Crystal; Space group; Theory; G [GPa]
rhombohedral Cs3Mn4Tc8O24; R-3m; ML-r²SCAN; 40.8
Hf3TaGaIr24Au3; Fm-3m; ML-r²SCAN; 154